# Approximate values from a learned model for known or invented materials

Within ML-r2SCAN meta-GGA, Hf3Ba on amorphous SiO2 (remark: a learned potential made the glass) is found to have a rigid work of separation of 2.39 J/m².
Within ML-r²SCAN+rVV10 with HSE06 band edges, Li(110) in contact with BaO(001) is found to have a Schottky barrier to the conduction band of 0.25 eV.
C_i in Ga4Ca3O9 (Cmm2) was studied in an ML model of the study of a defect (r²SCAN, against HSE06's band edges) (remark: further charges may be stable), where its E_form (mid-gap Fermi level, growth conditions favoring the defect) equals 1.93 eV.
Si0.89Y0.06Al0.05O1.12N0.55 glass was studied in ML-r²SCAN with HSE06's shift (remark: a learned potential made the glass; this method failed a lab check), where its estimated Tauc optical gap equals 5.21 eV.
Within ML-DD-RSH-CAM, In_Ge in topaz-type Al2GeO4F2 (remark: further charges may be stable) is found to have a (0/−) defect level above the top of the valence band of 3.37 eV.
Pb(001) in contact with Sc2Si2O7(110) was studied in ML-r²SCAN+rVV10 with HSE06 band edges, where its Schottky barrier to the conduction band equals 1.75 eV.
O migration by the vacancy mechanism in Li2O (P42/mnm) (charge: -2, path: the easiest) was studied in ML-r²SCAN on a learned potential's paths, where its activation barrier for hopping equals 1.49 eV.
Within ML-r²SCAN+rVV10 with HSE06 band edges, CuZn(110) in contact with α-silicon nitride-type Si3N4(0001) is found to have a Schottky barrier to the conduction band of 3.96 eV.
The (101) surface of CuPd6Ga (P4/mmm) was studied in ML-r2SCAN meta-GGA, where its surface energy γ equals 1.59 J/m².
Within ML-r2SCAN meta-GGA, In2CuS4 (P-42m) is found to have an estimated band-gap energy of 0.00 eV.
Al2Co3Si4 (Cmcm) was studied in ML-r²SCAN, quasi-harmonic to first order, where its αV/3 at 300 K (r2SCAN) equals 9.0 ×10⁻⁶ K⁻¹.
Within ML-r²SCAN+rVV10, germanium disulphide(001) (P-4) is found to have a surface energy γ of 0.38 J/m².